Estimates from a network trained on simulations for materials that may not exist:

When the (101) surface of Ta4Ga2O (space group Pbam) is calculated with ML-r2SCAN+rVV10, the work function is 4.11 eV.

We ran ML-r2SCAN on the (20$\bar{1}$) surface plane of Pr$_{2}$RhGe$_{2}$ (space group C2/m, No. 12) and found that its work function is 2.62 eV.